Surrogate-model predictions

Formula  Method  Remark  Work of separation [J/m²]
Im-3m Fe(100) on P4/nmm LaCuOS(001)  surrogate r²SCAN+rVV10  this method failed a lab check: work of separation  2.25
Sc(0001) coating on Y2SiO5(001)  surrogate r²SCAN+rVV10  this method failed a lab check: a work of adhesion's change between two substrates  1.64
InTe(100) (Fm-3m) grown on Ba5Sb4(201) (Cmce)  surrogate r²SCAN+rVV10  this method failed a lab check: work of separation  0.89
Ce(111) coating on LiTaO3(11−20)  surrogate r²SCAN+rVV10  this method failed a lab check: a work of adhesion's change between two substrates  1.98
PtIn2(111) (Fm-3m) grown on FePt(101) (P4/mmm)  surrogate r²SCAN+rVV10  -  2.3
Ta2N(11-2-1) (P-31m) grown on PdTe(0001) (P63/mmc)  surrogate r²SCAN+rVV10  -  3.07
DyH2(111) (Fm-3m) grown on WS2(0001) (P63/mmc)  surrogate r²SCAN+rVV10  this method failed a lab check: work of separation  0.79
Nb5Te4(110) (I4/m) grown on HfO2(001) (P42/nmc)  surrogate r²SCAN+rVV10  this method failed a lab check: work of separation  0.99
MoC(11-20) (P-6m2) grown on Ca2Ge(100) (Pnma)  surrogate r²SCAN+rVV10  this method failed a lab check: work of separation  1.8
PdCoO2(01-12) (R-3m) grown on Re(10-10) (P63/mmc)  surrogate r²SCAN+rVV10  -  3.18
YB12(100) (Fm-3m) grown on SrO(100) (Fm-3m)  surrogate r²SCAN+rVV10  this method failed a lab check: work of separation  1.74
R-3m KErTe2(10-11) on Fm-3m CaSe(100)  surrogate r²SCAN+rVV10  -  0.3